Estimates, from a fitted model

Columns: ML-estimated a lattice parameter [Å]; ML-estimated formation enthalpy per atom [eV/atom]; ML-estimated melting point [K]
cubic Pr3IrBr3 [I4132] | 12.9 -1.6 1339
cubic Cs2Mg4ZnN4 [Fd-3m] | 6.7 -0.61 1282
BiGe [Fm-3m] | 5.97 0.00 580
cubic In0.1Fe0.9Sb [F-43m] | 7.0 -0.08 1186
cubic NbSb0.98Te0.02Ru [F-43m] | 6.17 -0.46 1998
CePd2Au3 [P6/mmm] | 5.18 -0.56 1538
hexagonal GdCoMg [P-62m] | 7.3 -0.17 1043